| compound | symmetry | theory | reflectance (650 nm) [%] |
|---|---|---|---|
| Pd5Au5Rh2 | C2/m, monoclinic | ML-DFT (r2SCAN) | 69 |
| TaPt2Rh | P4/mmm, tetragonal | ML-DFT (r2SCAN) | 57 |
| La2MgAu3Al4 | P-4m2, tetragonal | ML-DFT (r2SCAN) | 52 |
| Hf3ScZn2Si14 | I-4, tetragonal | ML-DFT (r2SCAN) | 58 |
| Cu6AgPSe7 | P4/mmm | ML-DFT (r2SCAN) | 27 |
| Y2AlZn | P4/mmm | ML-DFT (r2SCAN) | 58 |
| CaCoGa4Si2 | P4/mmm, tetragonal | ML-DFT (r2SCAN) | 55 |
| LaSi5 | F-43m, cubic | ML-DFT (r2SCAN) | 53 |